Crystal & Symmetry & Method & R(550 nm) [%] \\
\hline
tetragonal Hf$_2$Pt$_2$Au$_2$InAl & P-4m2, #115 & ML-r2SCAN & 46.4 \\
orthorhombic LaGaInAs$_2$ & Imm2, #44 & ML-r2SCAN & 44.2 \\
Mg6Ga16Si7 & Fm-3m & ML-r2SCAN & 70.9 \\
SrLa17Mg14Sc7Co & P4/mbm & ML-r2SCAN & 61.7 \\
CaPd2Si2 & I4/mmm & ML-r2SCAN & 60.5 \\
La2Mg2Ni15 & R-3m & ML-r2SCAN & 59.8 \\
Y3Zn2Si9Ag3 & P21/m & ML-r2SCAN & 54.2 \\
rhombohedral Hf$_2$InRu & R3m, #160 & ML-r2SCAN & 50.0 \\
orthorhombic Tb$_2$Zn$_5$Si$_2$Sn & Pnma, #62 & ML-r2SCAN & 58.4 \\
hexagonal Ba$_3$Fe$_3$Ga$_2$ & P-62m, #189 & ML-r2SCAN & 47.8 \\
trigonal PdCrSe$_3$ & P3, #143 & ML-r²SCAN+rVV10 & 42.8 \\
tetragonal Y$_6$Al$_3$Zn$_2$Co$_5$Si$_4$ & I4/m, #87 & ML-r2SCAN & 49.5 \\
Ba9Ca3Bi4 & P63mc & ML-r2SCAN & 34.1 \\
tetragonal Li$_2$Ru$_5$SiB$_2$ & P4/mbm, #127 & ML-r2SCAN & 43.3 \\
SrScAg & P4/m & ML-r2SCAN & 55.2 \\
tetragonal FeSb$_2$InN & P4/mmm, #123 & ML-r2SCAN & 60.5 \\
tetragonal La$_4$Mg$_3$In$_4$Pt$_3$ & I4/mmm, #139 & ML-r2SCAN & 57.3 \\
SrMg2Ga3Co & Cmcm & ML-r2SCAN & 57.1 \\
monoclinic Ga$_6$Cu$_{13}$Pd$_4$Au$_{13}$ & C2/m, #12 & ML-r2SCAN & 62.8 \\
Mg6GaRu2 & P-62m & ML-r2SCAN & 55.6 \\
rhombohedral La$_4$Pu$_3$ScSe$_8$ & R-3m, #166 & ML-r²SCAN+rVV10 & 24.0 \\
tetragonal Sr$_5$Co$_2$Zn$_5$ & P-4m2, #115 & ML-r2SCAN & 57.1 \\
TiMn2Ga4 & Pmm2 & ML-r2SCAN & 52.2 \\
cubic ScMgRhIr & F-43m, #216 & ML-r2SCAN & 54.3 \\